W4H10N2S (P63/mcm) / ML-r2SCAN+rVV10 / hole mass 1.4 m_e
tetragonal Cl2F2HgTl2 (I4/mmm, tetragonal) / ML-r2SCAN+rVV10 / hole mass 1.3 m_e
Cs2MoF6 (P42/mnm) / ML-r2SCAN+U / hole mass 27 m_e
triclinic Ac2Be2GeSe7 (P-1, triclinic) / ML-r²SCAN / hole mass 0.9 m_e